Estimates for ideal, clean interfaces

- film of orthorhombic Pd2B(010) on cubic LaTe(100): ML-r2SCAN+rVV10 work of separation 2.1 J/m²
- film of trigonal MgO2H2(0001) on cubic BeTe(110): ML-r2SCAN+rVV10 work of separation 0.2 J/m²
- film of tetragonal AlGaAs2(100) [zincblende (110)] on cubic GaP(100): ML-r2SCAN+rVV10 work of separation 1.12 J/m²
- Fddd TiSi2(001) on R-3m Bi4Se3(0001): ML-r2SCAN+rVV10 work of separation 0.84 J/m²
- film of cubic LaCd(100) on cubic TaIr3(111): ML-r2SCAN+rVV10 work of separation 3.47 J/m²
- film of cubic LuIr2(100) on cubic LiCl(100): ML-r2SCAN+rVV10 (remark: this method failed a lab check: work of separation) work of separation 0.61 J/m²
- Fm-3m Al(111) on P63/mmc LiO(10-10): ML-r2SCAN+rVV10 (remark: this method failed a lab check: work of separation) work of separation 0.81 J/m²
- Pd(001) on YVO4(110) (zircon structure): ML-r2SCAN+rVV10 (remark: this method failed a lab check: a work of adhesion's change between two substrates) work of separation 0.98 J/m²
- Pm-3n Cr3Si(100) on P-3m1 Ni2In3(0001): ML-r2SCAN+rVV10 work of separation 2.82 J/m²
- film of TaN(11-20) (P-6m2) on trigonal SnSe2(0001): ML-r2SCAN+rVV10 (remark: this method failed a lab check: work of separation) work of separation 2.15 J/m²
- film of hexagonal Ti2InN(0001) on orthorhombic AlGaN2(010) [wurtzite (10-10)]: ML-r2SCAN+rVV10 (remark: this method failed a lab check: work of separation) work of separation 4.06 J/m²
- film of rhombohedral Pd20Te7(01-12) on hexagonal ThNi2(10-10): ML-r2SCAN+rVV10 work of separation 3.16 J/m²
- Pnnm Bi2O2S(021) on R-3m Sr2NBr(0001): ML-r2SCAN+rVV10 work of separation 0.49 J/m²
- film of hexagonal TaB2(10-11) on monoclinic NbAs2(20-1): ML-r2SCAN+rVV10 work of separation 1.9 J/m²
- film of tetragonal IrO2(110) on cubic LaNi2(100): ML-r2SCAN+rVV10 work of separation 3.84 J/m²
- film of monoclinic MgWO4(010) on cubic ZrO2(110): ML-r2SCAN+rVV10 work of separation 1.28 J/m²